Surrogate-model predictions

Formula  Space group  System  Method  Remark  Result
m-HfO2  -  W-Te pair (W(Hf)–Te(O))  ML-HSE06  -  complex binding energy (> 0 is attractive) for (Te(O)–W(Hf))⁺² from Te(O)⁰ + W(Hf)⁺² 0.88 eV
AlN  -  interstitial vanadium atom paired with N-site O  ML-HSE06  shallow levels aren't counted  charge-state transition level (−1/0) referenced to the VBM 5.1 eV
GaN  -  N-Nb pair (N(i)–Nb(Ga))  ML-estimated HSE06  -  complex binding energy (> 0 is attractive) for (Nb(Ga)–N(i))⁺² from Nb(Ga)⁺² + N(i)⁰ 0.88 eV
3C-SiC  -  N-B pair (N(i)–B(C))  estimated HSE06  -  complex binding energy (> 0 is attractive) for (B(C)–N(i))⁺³ from B(C)⁺¹ + N(i)⁺² 3.22 eV
α-Al2O3  -  Be-vacancy pair (Be(i)–Vac(O))  ML-HSE06  -  complex binding energy (> 0 is attractive) for (Vac(O)–Be(i))⁺² from Vac(O)⁰ + Be(i)⁺² 2.01 eV
monoclinic ZrO2  P21/c  diffusion of interstitial Co, charge state +1  ML-estimated r2SCAN  -  migration barrier 2.81 eV
Si  -  Si-Cu pair (Si(i)–Cu(i))  ML-HSE06  -  complex binding energy (> 0 is attractive) for neutral defects 1.43 eV